According to ML-r²SCAN, monoclinic Na₂BiTaO₆(100) surface (space group No. 14) has a surface energy γ of 1.1 J/m².
According to ML-r2SCAN+rVV10, cubic CaHg₃Te₄(110) surface (space group No. 215) has a surface energy γ of 0.3 J/m².
At the ML-r2SCAN+rVV10 level, the (111) surface of YZr8GaN6 (space group Cmcm) shows a surface energy γ of 2.1 J/m².
According to ML-r²SCAN, tetragonal La₄CoAg₃(101) surface (space group No. 123) has a surface energy γ of 0.9 J/m².
At the ML-r²SCAN level, orthorhombic Sr₈Cu₃PdO₁₂(001) surface (space group No. 19) shows a surface energy γ of 0.8 J/m².
According to ML-r2SCAN+rVV10, tetragonal In₄PbSb₃(213) surface (space group No. 140) has a surface energy γ of 0.5 J/m².
At the ML-r²SCAN level, tetragonal SmCuP₂(116) surface (space group No. 139) shows a surface energy γ of 1.1 J/m².
According to ML-r²SCAN, monoclinic Ta₃VO₈(010) surface (space group No. 8) has a surface energy γ of 1.0 J/m².
At the ML-r²SCAN level, the (10-1) surface of Mg2NbN3 (space group C2/c) shows a surface energy γ of 1.1 J/m².
At the ML-r²SCAN level, tetragonal La₂Zn₅Si₃(100) surface (space group No. 99) shows a surface energy γ of 1.1 J/m².
At the ML-PBEsol level, tetragonal SrCa₃Be₄Si₂Ge₂(210) surface (space group No. 123) shows a surface energy γ of 1.1 J/m².
At the ML-r²SCAN level, orthorhombic FeNiRhPd(114) surface (space group No. 47) shows a surface energy γ of 2.0 J/m².